Surrogate-model predictions

{"compound": "4H-SiC", "space_group": "P63mc", "system": "Ba_Si-F_C pair", "method": "ML-predicted HSE06", "remark": "shallow levels aren't counted", "ε(+3/+2) above the valence band maximum [eV]": 0.15}